Values estimated by a neural network for materials that may not exist

ML-DFT-r2SCAN predicts that a PtIn2/GaSb(110) Schottky junction has an interfacial energy γ of 0.68 J m-2.